Surrogate-model predictions

film of hexagonal AlN (10-10) on tetragonal Ag<sub>2</sub>BaGeS<sub>4</sub> (001) by ML-predicted r2SCAN+rVV10 => ideal work of separation 1.02 J m⁻²
film of cubic CuAu<sub>3</sub> (110) on tetragonal Sn (100) by ML-predicted r2SCAN+rVV10 => ideal work of separation 1.88 J m⁻²
film of cubic ZnS (100) on cubic CdO (100) by ML-predicted r2SCAN+rVV10 => ideal work of separation 0.95 J m⁻²
film of cubic SnF<sub>3</sub> (100) on hexagonal BaAgP (10-10) by ML-predicted r2SCAN+rVV10 => ideal work of separation 0.85 J m⁻²
film of tetragonal BaTiO<sub>3</sub> (100) on cubic ZnGa<sub>2</sub>O<sub>4</sub> (100) by ML-predicted r2SCAN+rVV10 => ideal work of separation 2.02 J m⁻²
film of tetragonal V<sub>5</sub>Si<sub>3</sub> (100) on tetragonal PdHg (101) by ML-predicted r2SCAN+rVV10 => ideal work of separation 3.03 J m⁻²
P-6m2 NbN(10-11) on R-3m Y2C(10-14) by ML-predicted r2SCAN+rVV10 => ideal work of separation 3.2 J m⁻²
film of cubic MgIn<sub>2</sub>S<sub>4</sub> (100) on cubic MnS (100) by ML-predicted r2SCAN+rVV10 => ideal work of separation 0.62 J m⁻²
film of tetragonal CoPt (100) on cubic SrTl (111) by ML-predicted r2SCAN+rVV10 => ideal work of separation 2.73 J m⁻²
Pmmn RuB2(110) on P63/mmc ZrNi3(10-11) by ML-predicted r2SCAN+rVV10 => ideal work of separation 4.75 J m⁻²
Pt (111)–Mo<sub>2</sub>B (101) (CuAl2 structure) interface by ML-predicted r2SCAN+rVV10 (remark: this method has passed no lab check, and failed one on pairs that react) => ideal work of separation 4.94 J m⁻²
Pb (001)–MoC (10−11) (tungsten carbide structure) interface by ML-predicted r2SCAN+rVV10 (remark: this method has passed no lab check, and failed one on pairs that react) => ideal work of separation 1.8 J m⁻²
P63/mmc Zr2InN(0001) on C2/m Al2O3(100) by ML-predicted r2SCAN+rVV10 (remark: this method failed a lab check: work of separation) => ideal work of separation 1.37 J m⁻²
Cmcm TaB(010) on P42/m PdS(001) by ML-predicted r2SCAN+rVV10 (remark: this method failed a lab check: work of separation) => ideal work of separation 4.44 J m⁻²
P63/mmc Sr(10-11) on P6422 TaSi2(0001) by ML-predicted r2SCAN+rVV10 => ideal work of separation 1.83 J m⁻²
film of cubic Co<sub>2</sub>MnGa (110) on hexagonal MoS<sub>2</sub> (0001) by ML-predicted r2SCAN+rVV10 (remark: this method failed a lab check: work of separation) => ideal work of separation 0.98 J m⁻²
Fm-3m NdSb(100) on I4/mcm Cr5B3(112) by ML-predicted r2SCAN+rVV10 => ideal work of separation 2.57 J m⁻²
film of cubic CuAu<sub>3</sub> (100) on tetragonal Zr<sub>5</sub>Te<sub>4</sub> (110) by ML-predicted r2SCAN+rVV10 => ideal work of separation 1.57 J m⁻²
Fm-3m NaI(100) on R-3m RbLaS2(10-14) by ML-predicted r2SCAN+rVV10 => ideal work of separation 0.51 J m⁻²
film of orthorhombic ZrGe (001) on trigonal Zr<sub>5</sub>Te<sub>6</sub> (10-10) by ML-predicted r2SCAN+rVV10 => ideal work of separation 1.82 J m⁻²
film of orthorhombic Cu<sub>3</sub>Ge (001) on trigonal SrZn<sub>2</sub>P<sub>2</sub> (10-11) by ML-predicted r2SCAN+rVV10 (remark: this method failed a lab check: work of separation) => ideal work of separation 1.17 J m⁻²
film of orthorhombic YGe<sub>3</sub> (001) on cubic Nb (110) by ML-predicted r2SCAN+rVV10 => ideal work of separation 3.06 J m⁻²
Pm-3m PaIr3(110) on P63mc ZnS(10-10) by ML-predicted r2SCAN+rVV10 (remark: this method failed a lab check: work of separation) => ideal work of separation 2 J m⁻²
film of tetragonal NbP (001) on tetragonal Mn<sub>3</sub>Ga (001) by ML-predicted r2SCAN+rVV10 => ideal work of separation 3.56 J m⁻²